ML estimates for known or invented materials (not first-principles results):

LaHfF7 in P21/c
functional: ML-r2SCAN
θ_Debye: 288 K

trigonal MnBi2O6 in P-31m
functional: ML-r2SCAN
universal anisotropy index (5G_V/G_R + K_V/K_R − 6): 0.59

tetragonal ZnCu3Pt12 in P4/mmm
functional: ML-r2SCAN
ε_2 at 5 eV excluding the intraband (Drude) term: 4.79

hexagonal Cd3BO3P in P63/mmc, O_P defect
functional: ML-r²SCAN with HSE06 band edges
remark: further charges may be stable
charge-state transition level (0/-) under the CBM: 0.19 eV